Throughout this document, values are a machine-learned model's estimates of what the named functional would produce, not calculations or measurements. Some random noise has been added.

The ML-predicted r²SCAN result for the film-substrate work of separation (including relaxation, with the impurity remaining on the surface where it is more stable) of an interface holding H at 0.19 monolayer coverage between Cr(110) and Zr-terminated Zr2SnC(0001) (remark: not checked against measurements) is 4.0 J/m2.
The value we adopt for the ML-predicted r2SCAN+rVV10 relaxed separation work (lower of the values for leaving the impurity on the film or on the substrate) of Cu(111) on MoSi-terminated Mo3Si(001) with an amount of N equivalent to 0.76 ML between them (remark: this method has passed no lab check, and failed one on pairs that react) is about 1.99 J/m2.
If ML-predicted r2SCAN+rVV10 is used for the NiAl(110)/CoSi2(111) stack with an amount of S equivalent to 0.62 ML between the layers (remark: this method has passed no lab check, and failed one on pairs that react), the resulting impurity-modified work of separation is 1.38 J/m2.
For W2C(111) coated with Sc(0001), with 3.4 atoms of H per square nanometre at the boundary (remark: this method has passed no lab check, and failed one on pairs that react), the work of separation at the ML-predicted r2SCAN+rVV10 level of theory is 3.7 J/m2.
The ML-predicted r2SCAN+rVV10 number for the relaxed separation work of an overlayer of Sb(0001) on Sr2TiO4(001) with 6.7e14 Ti atoms per square centimetre at the buried interface (remark: this method failed a lab check: a work of adhesion's change between two substrates) is about 1.0 J/m2.
Next is the interface between Ba(110) and TiC(110) containing N at 1.67 monolayer coverage (remark: this method has passed no lab check, and failed one on pairs that react), where ML-predicted r2SCAN+rVV10 puts the work of separation after relaxation at 2.6 J/m2.
If you need the relaxed film-substrate work of separation for Na(110) on B-terminated TiB2(0001) with 1.4e15 O atoms per square centimetre trapped beneath the film (remark: this method has passed no lab check, and failed one on pairs that react), ML-predicted r2SCAN+rVV10 gives 3.50 J/m2.
For a layer of Cr(110) on a substrate of VC(001) with S at a dose of 9.1e14 cm^-2 sandwiched between them (remark: this method has passed no lab check, and failed one on pairs that react), we find the ML-predicted r2SCAN+rVV10 work of separation after relaxation to be 0.57 J/m2.
